magnesium nickel tin phosphide MgNi7Sn2P2 in I4/mmm | ML-DFT (r2SCAN) | N(E_F) 0.47 per eV per atom
Y2ZnCoSn2Mo4 in I-4m2 | ML-DFT (r2SCAN) | N(E_F) 0.59 per eV per atom